Learned estimates of DFT results (not calculations):

Ni, dilute Cu impurity by ML-r2SCAN meta-GGA -> solution enthalpy referenced to the pure solute element 0.18 eV
Au, dilute Y impurity by ML-r2SCAN meta-GGA -> solution enthalpy referenced to the pure solute element -2.72 eV
In (space group P6/mmm), dilute Au impurity by ML-r2SCAN meta-GGA -> solution enthalpy referenced to the pure solute element -0.01 eV
W (space group Im-3m), dilute Ni solute by ML-r2SCAN meta-GGA -> solution enthalpy referenced to the pure solute element 1.28 eV